Surrogate-model predictions

| crystal | space group | system | theory | result |
|---|---|---|---|---|
| 3C-carborundum | F4̄3m, No. 216 | lithium-chlorine pair (Liᵢ–Cl_C) | ML-HSE06 | E_bind (Fermi level at the conduction band minimum, positive means attraction) 0.38 eV |
| diamond cubic Si | Fd-3m | Au on Si's site next to Ti on Si's site | ML-HSE06 | E_bind ((Au_Si–Ti_Si)⁻ formed from Au_Si⁻ + Ti_Si⁰, positive means attraction) 0.71 eV |
| GaAs (gallium monoarsenide) | - | zirconium-tantalum pair (Zr_Ga–Ta_Ga) | estimated HSE06 | E_bind ((Ta_Ga–Zr_Ga)³⁺ formed from Ta_Ga²⁺ + Zr_Ga⁺, positive means attraction) -0.52 eV |
| monoclinic hafnium dioxide | - | nitrogen-rhenium pair (Nᵢ–Re_Hf) | surrogate HSE06 | E_bind (neutral defects, positive means attraction) 2.08 eV |
| beta-gallia | - | sodium-carbon pair (Na_Ga–C_O) | surrogate HSE06 | E_bind ((C_O–Na_Ga)⁰ formed from C_O²⁺ + Na_Ga²⁻, positive means attraction) 2.12 eV |
| alpha-quartz germanium oxide | P3₁21, No. 152 | copper-aluminum pair (Cu_Ge–Al_Ge) | surrogate HSE06 | E_bind ((Al_Ge–Cu_Ge)⁰ formed from Al_Ge⁰ + Cu_Ge⁰, positive means attraction) 1.13 eV |
| wurtzite GaN | P63mc | Mo on Ga's site next to a vacancy of N | estimated HSE06 | E_bind (Fermi level in the middle of the gap, positive means attraction) 0.21 eV |
| Ge (germanium) | - | chromium-bismuth pair (Crᵢ–Bi_Ge) | ML-estimated HSE06 | E_bind ((Bi_Ge–Crᵢ)⁰ formed from Bi_Ge⁺ + Crᵢ⁰ + e⁻, positive means attraction) 0.21 eV |
| m-zirconium oxide | - | manganese-scandium pair (Mnᵢ–Sc_Zr) | ML-estimated HSE06 | E_bind ((Sc_Zr–Mnᵢ)²⁻ formed from Sc_Zr⁻ + Mnᵢ⁻, positive means attraction) 0 eV |
| ZnTe (zinc telluride) | - | scandium-fluorine pair (Sc_Zn–F_Te) | ML-HSE06 | E_bind ((F_Te–Sc_Zn)²⁺ formed from F_Te⁺ + Sc_Zn⁺, positive means attraction) 0.18 eV |
| AlN (aluminium nitride) | - | hafnium-chlorine pair (Hf_Al–Cl_N) | ML-estimated HSE06 | E_bind ((Cl_N–Hf_Al)²⁺ formed from Cl_N⁺ + Hf_Al⁺, positive means attraction) 0.19 eV |
| HfZrO4 | Pc | Ta on Hf's site next to Ta on Hf's site, an ordered alloy | surrogate HSE06 | E_bind ((Ta_Hf–Ta_Hf)⁰ formed from Ta_Hf⁰ + Ta_Hf⁰, positive means attraction) 0.23 eV |
| quartz (silicon(IV) oxide) | P3₂21, No. 154 | lithium-gallium pair (Li_Si–Ga_O) | ML-predicted HSE06 | E_bind (Fermi level at the valence band maximum, positive means attraction) 7.3 eV |
| α-aluminium oxide | R3̄c, No. 167 | hydrogen-tellurium pair (Hᵢ–Te_O) | ML-HSE06 | E_bind ((Te_O–Hᵢ)²⁺ formed from Te_O⁺ + Hᵢ⁺, positive means attraction) 0.16 eV |
| bixbyite indium sesquioxide | Ia3̄, No. 206 | indium-beryllium pair (Inᵢ–Beᵢ) | ML-HSE06 | E_bind (Fermi level at the conduction band minimum, positive means attraction) 0.01 eV |
| ZnO (zinc monoxide) | - | carbon-carbon pair (C_Zn–C_O) | ML-HSE06 | E_bind ((C_O–C_Zn)²⁺ formed from C_O⁰ + C_Zn²⁺, positive means attraction) 1.89 eV |
| cubic scandium(III) oxide | Ia3̄, No. 206 | vanadium interstitial adjacent to scandium-site beryllium | ML-predicted HSE06 | E_bind (Fermi level at the conduction band minimum, positive means attraction) 0.8 eV |
| wurtzite beryllium monoxide | P6₃mc, No. 186 | hydrogen-silicon pair (Hᵢ–Si_Be) | ML-HSE06 | E_bind (neutral defects, positive means attraction) 3.29 eV |